Machine-learning estimates, not calculations

4H-SiC, vanadium substitutional on silicon neighboring a gallium substitutional on carbon by ML-HSE (remark: shallow levels aren't counted) → transition level above valence band (+1/0) 0.66 eV
ferroelectric orthorhombic HfO2, carbon at an interstitial site neighboring a manganese substitutional on hafnium by ML-HSE → binding energy (positive if they attract) (between neutral defects) 3.06 eV
α-Al2O3, iodine substitutional on oxygen neighboring a cadmium substitutional on aluminum by ML-HSE → binding energy (positive if they attract) (Fermi level at mid-gap) 0.85 eV
GaN, lithium at an interstitial site neighboring a tellurium substitutional on nitrogen by estimated HSE → binding energy (positive if they attract) (Te_N(+1) + Li_i(+1) → Te_N–Li_i(+2)) -0.18 eV